Approximate values: calculated results with some random noise added.

Within the approximate DFT-r2SCAN approximation, the barrier to long-range migration in three dimensions for Hf interstitial migration in gallium antimonide (1+ charge state, unpaired electrons: 3) (remark: If the spin changes on the way, to 1 unpaired electrons, the barrier in r2SCAN could be as low as 1.19 eV) takes the value 1.56 eV.
At the approximate PBE0 level, the (3-/-) transition level above the valence band for the vacancy-La pair (V_O–La_Zr) in ordered Hf0.5Zr0.5O2 (Pc, monoclinic, atomically ordered alloy) is 5.7 eV.
This section concerns an Au(001) coating on GaN(11−20) (remark: this method failed its lab check), whose work of separation W_sep in approximate r2SCAN+rVV10 is 1.1 J/m2.
The entry for Sn interstitial migration in boron nitride (P63/mmc, hexagonal, hexagonal, neutral charge state, unpaired electrons: 2) records the approximate DFT-r2SCAN migration energy in the (0 0 1) plane as about 0.32 eV.
[approximate HSE06 + SOC] The ΔE_seg (bulk reference) for a-Ti0.33Si0.67/Si (contact sample 3, dopant: In_Si, plane 2, site 4, NN: 4 Si) is -1.42 eV.
Our approximate HSE06 + SOC estimate of the VBO (Ge − AlP0.75Sb0.25) for the interface of Ge with AlPSb (Sb fraction 0.25), coherently strained to (110)-oriented GaAs is about 1.0 eV.
